ML-r²SCAN gives the Cu host with In solute at T = 900 K a ΔG_seg at grain boundaries of -0.5 eV.
ML-r2SCAN+rVV10 predicts that bilayer YGeS (remark: this method failed a lab check) has a W_sep of 0.37 J/m2.